Neural-network predictions for known or invented materials (not first-principles results)

Calculations on Tl$_{3}$CaCdTa$_{3}$O$_{14}$ in P-1 with ML-r2SCAN+rVV10 yield a hole mass of 3.07 m_e.
With ML-r2SCAN+rVV10, we obtain for C$_{13}$H$_{19}$Sb$_{3}$O$_{5}$ in P2$_{1}$ a hole mass of 5.4 m_e.